Surrogate-model predictions

- monoclinic NbSb2(10-1) deposited on monoclinic CaGa4O7(100): ML-estimated r2SCAN+rVV10 (remark: this method failed a lab check: work of separation) work of separation 0.99 J/m²
- cubic LaSb(100) deposited on cubic FeCo(110): ML-estimated r2SCAN+rVV10 work of separation 2.24 J/m²
- anti-ThCr2Si2-type La2BiO2(101) deposited on cubic NbC(100): ML-estimated r2SCAN+rVV10 work of separation 1.11 J/m²
- cubic FeRh(111) deposited on hexagonal Tc(0001): ML-estimated r2SCAN+rVV10 work of separation 4.39 J/m²
- P6/mmm YCo5(10-10) on P-3m1 MgCl2(0001): ML-estimated r2SCAN+rVV10 (remark: this method failed a lab check: work of separation) work of separation 0.39 J/m²
- CsCl-type LiTl(100) deposited on tetragonal Hf3Ge(100): ML-estimated r2SCAN+rVV10 work of separation 2.16 J/m²
- tetragonal Pd4Se(001) deposited on rhombohedral SnSb2Te4(0001): ML-estimated r2SCAN+rVV10 (remark: this method failed a lab check: work of separation) work of separation 1.88 J/m²
- orthorhombic SrSn(010) deposited on cubic ZrO2(110): ML-estimated r2SCAN+rVV10 (remark: this method failed a lab check: work of separation) work of separation 1.34 J/m²
- tetragonal Zr5Te4(110) deposited on orthorhombic TiSi(110): ML-estimated r2SCAN+rVV10 work of separation 1.34 J/m²
- tetragonal Ta5Si3(110) deposited on rhombohedral RbSmO2(10-14): ML-estimated r2SCAN+rVV10 (remark: this method failed a lab check: work of separation) work of separation 1.64 J/m²
- hexagonal Tc(10-11) deposited on tetragonal Ga2AsP(100) [zincblende (110)]: ML-estimated r2SCAN+rVV10 (remark: this method failed a lab check: work of separation) work of separation 3.01 J/m²
- interface between Pb(001) and LaInO3(010): ML-estimated r2SCAN+rVV10 (remark: this method failed a lab check: a work of adhesion's change between two substrates) work of separation 1.76 J/m²
- cubic LaPb3(110) deposited on cubic SrZrO3(110): ML-estimated r2SCAN+rVV10 (remark: this method failed a lab check: work of separation) work of separation 1.13 J/m²
- fluorite-type HgF2(110) deposited on orthorhombic KAuO2(010): ML-estimated r2SCAN+rVV10 work of separation 0.69 J/m²
- cubic HfN(100) deposited on rhombohedral CdCl2(0001): ML-estimated r2SCAN+rVV10 (remark: this method failed a lab check: work of separation) work of separation 0.83 J/m²
- monoclinic PaOBr3(10-1) deposited on trigonal La2O2S(01-11): ML-estimated r2SCAN+rVV10 work of separation 0.38 J/m²